We used a machine-learned model to estimate what the named method would give for every value below; these are not calculations or measurements. Some random noise has been added.

According to ML-DFT (r2SCAN), the interface segregation energy for a single germanium atom replacing Si at the plane of contact between LaH$_{2}$ and Si(111) (remark: an idealized interface) equals 0.0 eV.
According to ML-hybrid DFT (HSE06), the E$_{b}$ (energy released on pairing) for neutral pair from neutral constituents for a complex of an As atom occupying an O lattice site and a Bi atom occupying an O lattice site in bixbyite In$_{2}$O$_{3}$ equals 0.7 eV.
Within ML-DFT (r2SCAN), the dopant segregation energy for an interstitial molybdenum atom where LaGe (relaxed from COD 7222537) meets Ge(001) (remark: an idealized interface) comes to -2.0 eV.
In the case of Au(001) bonded to ZnF$_{2}$(110) with hydrogen at an areal density of 1.9 nm^-2 in between (remark: not checked against measurements), the relaxed separation work (lower of the values for leaving the impurity on the film or on the substrate) from ML-DFT (r2SCAN) is 0.5 J m⁻².
ML-hybrid DFT (HSE06) predicts the complex binding energy (neutral pair from neutral constituents, energy cost of separating the pair) for In on Si's site next to interstitial Mn in zinc-blende SiGe (F-43m, an ordered alloy) to be 1.9 eV.
In this work, the interfacial segregation energy (energy at the preferred interface site, taking the semiconductor interior as zero) for the platinum interstitial placed at the Nb (bcc)-on-Ge(001) interface (remark: an idealized interface) at the ML-DFT (r2SCAN) level is -2.7 eV.
Here the minimum segregation energy (interface minus semiconductor interior, at the most favourable site) for the C_i defect at the plane of contact between ZrGe$_{2}$ and Ge(111) (remark: an idealized interface) is given by ML-DFT (r2SCAN) as -2.6 eV.
If ML-r²SCAN+rVV10 is used for the Pt(111)/rutile-type GeO$_{2}$(110) boundary decorated with a sheet density of 4.2e14 fluorine atoms per cm² (remark: this method failed a lab check: a work of adhesion's change between two substrates), the resulting relaxed separation work is 1.3 J m⁻².
